Machine-learning estimates, not calculations

Crystal; Symmetry; Case; Theory; Remark; Result
hexagonal La2O3; -; complex of substitutional C on the La sublattice and C at an O site; surrogate HSE06; shallow levels aren't counted; transition level above valence band (+5/+3) 2.63 eV
cubic Sc2O3; -; Sr on Sc's site next to a vacancy of Sc; ML-HSE06; shallow levels aren't counted; thermodynamic charge transition level (-1/-2) from the valence band 2.02 eV
diamond-cubic Ge; Fd-3m; K_Ge substitutional defect next to substitutional Te on the Ge site; ML-estimated HSE06; shallow levels aren't counted; 0/-1 thermodynamic level (from VBM) 0.38 eV
wurtzite ZnO; P63mc; Ti on Zn's site next to interstitial Li; ML-predicted HSE06; shallow levels aren't counted; +3/+2 thermodynamic level (from VBM) 1.86 eV
zircon-type ZrSiO4; -; Br on the O sublattice adjacent to one Ga atom in place of a host Si atom; surrogate HSE06; shallow levels aren't counted; ε(0/-2) above the valence band maximum 5.85 eV
bulk 2H-MoS2; -; Ag_Mo-P_S complex; estimated HSE06; shallow levels aren't counted; transition level above valence band (0/-1) 0.26 eV
wurtzite AlN; -; tantalum substituting for aluminum paired with an extra, interstitial hydrogen atom; ML-predicted HSE06; shallow levels aren't counted; 0/-1 ionization level above the VBM 5.01 eV
wurtzite GaN; P63mc; nearest-neighbor pair of a vacant Ga site and Ag at a Ga site; ML-HSE06; shallow levels aren't counted; location of ε(-3/-4) above the valence band edge 2.59 eV
4H-SiC; -; Ga at a C site beside a Br_C substitution; ML-HSE06; shallow levels aren't counted; E(0/-1) − E_VBM 3.03 eV
monoclinic HfO2; -; B atom occupying a Hf site paired with a Si atom occupying an O site; surrogate HSE06; shallow levels aren't counted; ε(-1/-2) above the valence band maximum 3.86 eV
α-quartz SiO2; -; Cu on Si's site next to interstitial Be; estimated HSE06; shallow levels aren't counted; transition level for -2/-3 relative to the VBM 6.78 eV
α-Al2O3; -; one In atom in place of a host Al atom next to one Ca atom in place of a host Al atom; surrogate HSE06; shallow levels aren't counted; ε(0/-1) above the valence band maximum 1.09 eV